Y₂Lu₂Sc₄Cu₃SbS₁₅ (Pnma, no. 62)
functional: ML-DFT-HSE06
electronic polarizability: 68 Å³ per formula unit